Estimates for ideal, clean interfaces

crystal	method	remark	work of separation [J m-2]
Fm-3m Co(100) on I-42m Cu2HgGeS4(001)	surrogate r2SCAN+rVV10	this method failed a lab check: work of separation	2.33
hexagonal HfB$_{2}$(10$\bar{1}$1)/C15 ScNi$_{2}$(111) interface	surrogate r2SCAN+rVV10	-	4.16
fcc Cu(110)/tetragonal BaHfN$_{2}$(001) interface	surrogate r2SCAN+rVV10	this method failed a lab check: work of separation	1.09
cubic SrHg(100)/rhombohedral CaMgC$_{2}$O$_{6}$(10$\bar{1}$4) interface	surrogate r2SCAN+rVV10	this method failed a lab check: work of separation	0.68
cubic LuRh$_{2}$(100)/orthorhombic SrCO$_{3}$(101) interface	surrogate r2SCAN+rVV10	this method failed a lab check: work of separation	1.37
fcc Co(110)/orthorhombic PtGe(001) interface	surrogate r2SCAN+rVV10	-	3.14
orthorhombic V$_{3}$B$_{4}$(001)/monoclinic HfTe$_{3}$(001) interface	surrogate r2SCAN+rVV10	-	2.23
tetragonal V$_{3}$B$_{2}$(201)/orthorhombic PtGe$_{2}$(110) interface	surrogate r2SCAN+rVV10	-	3.19
R-3m CaCN2(11-20) on Fddd InOF(011)	surrogate r2SCAN+rVV10	-	1.25
cubic CoSi(111)/orthorhombic InS(101) interface	surrogate r2SCAN+rVV10	this method failed a lab check: work of separation	2.15
B2 VTc(110)/hexagonal LaGa$_{2}$(10$\bar{1}$2) interface	surrogate r2SCAN+rVV10	-	3.2
Cmcm CaSO4(010) on Pmn21 AgCd2GaS4(100)	surrogate r2SCAN+rVV10	-	0.54
Fd-3m TiW(110) [bcc (110)] on C2 Ni5Ge3(110)	surrogate r2SCAN+rVV10	-	4.08
tetragonal Hf$_{2}$Si(211)/cubic ZrN(100) interface	surrogate r2SCAN+rVV10	-	2.25
tetragonal Ta$_{2}$Ni(110)/tetragonal TeO$_{2}$(101) interface	surrogate r2SCAN+rVV10	this method failed a lab check: work of separation	4.93
orthorhombic Y$_{3}$Ge$_{5}$(010)/tetragonal Nb$_{5}$Te$_{4}$(110) interface	surrogate r2SCAN+rVV10	-	1.09